Machine-learning estimates for possibly hypothetical materials (not calculations).

* ScTh₂Hf₃PoN₇ (space group I4/mmm), 300 K: ML-r2SCAN lattice thermal conductivity κl in the absence of isotopic disorder 9.5 W m-1 K-1
* Be2SSe (space group I-42d), temperature: 300: ML-r2SCAN lattice contribution to the thermal conductivity at room temperature (directional average, single isotope per element, r2SCAN + BTE) 70 W m-1 K-1
* PbLiSb (space group P4/nmm), 300 K: ML-r2SCAN lattice thermal conductivity κl in the absence of isotopic disorder 1.34 W m-1 K-1
* Cu₃GdTb₂B₁₅O₃₀ (space group P1̄), 300 K: ML-r2SCAN lattice thermal conductivity κl in the absence of isotopic disorder 2.82 W m-1 K-1